Surrogate-model predictions for known or invented materials (not simulated directly):

Compound; Space group; Method; Estimated band gap volume deformation potential [eV]
MnInF4; P-1, #2; ML-r2SCAN+U; -1.26
AuTeBr; P21/c; ML-r2SCAN+rVV10; 1.48
ScSbSe2S2; P1, #1; ML-r2SCAN+rVV10; 2.82
CeThAs2Cl2; Cm; ML-r2SCAN+rVV10; 0.53
CsFe10O17; C2/c, #15; ML-r2SCAN+U; 0.48
Ba2Zn2P3; C2/m, #12; ML-r2SCAN+rVV10; 0.45
Cu3Ca(OH)6Cl2; P-3m1; ML-r2SCAN+rVV10; -0.12
NaC10NF14; P-1, #2; ML-r2SCAN+rVV10; 0.01